## Rh13Te2 (C2/m), (201) surface
ML-r²SCAN results
electron work function: 4.6 eV

## Ca2AcZrO7 (Imma)
ML-r²SCAN results
compression modulus: 117 GPa

## PtSe₂ (0001) on PbTe (100)
ML-r2SCAN+rVV10 with HSE06 band edges results
remark: this method failed a lab check
barrier height ΦBn: 0.3 eV

## Zn2Mg11O13 (C2/m), at 300 K
ML-r²SCAN results
lattice thermal conductivity κl in the absence of isotopic disorder: 16 W/(m K)

## monolayer h-BN on Ta(110)
ML-r2SCAN+rVV10 results
energy per unit area to separate the interface into unrelaxed slabs: 0.3 J/m2

## a-Si₀.₆₄Hf₀.₃₆O₁.₀₄N₀.₆₄
ML-r2SCAN+rVV10 results
remark: a learned potential made the glass
mass per unit volume: 5.3 g/cm^3

## In16BiAs3S8 (P21)
ML-HSE results
predicted VBM–CBM gap: 0.6 eV

## MgHg4S5 (P3m1), (11-20) surface, from the bulk band edges
ML-r²SCAN results
VBM depth below vacuum: 5.6 eV

## RuO₂/AlN (101̄0) stack
ML-r²SCAN results
interface energy E_int: -1.4 J/m2

## Ba2SnF8 (C2/m)
ML-r²SCAN results
remark: without LO-TO splitting
highest phonon wavenumber at q = 0 (without LO–TO splitting): 572 cm⁻¹

## amorphous Co71Al29 oxynitride with 43% N
ML-r2SCAN with HSE06's shift results
remark: a learned potential made the glass; this method failed a lab check
predicted Tauc optical gap: 3.1 eV

## SrN₂ (strontium nitride) (No. 139)
ML-r2SCANh results
remark: without LO-TO splitting
highest phonon wavenumber at q = 0 (without LO–TO splitting): 1584 cm⁻¹

## Cu₇₄Ta₂₃Si₃ metallic glass (at.%)
ML-r²SCAN results
remark: a learned potential made the glass
mass per unit volume: 11.2 g/cm^3

## Au2Zn4Sn (P42/mnm)
ML-r²SCAN results
predicted VBM–CBM gap: 0.0 eV

## Gd₂Ge₂O₇ (No. 12)
ML-r²SCAN results
average electron effective mass: 0.5 m_e

## P63/mmc MoS2(0001) on Cmc21 Ge2ON2(110)
ML-r2SCAN+rVV10 with HSE06 band edges results
hole barrier from MoS₂ into Ge₂ON₂: 1.6 eV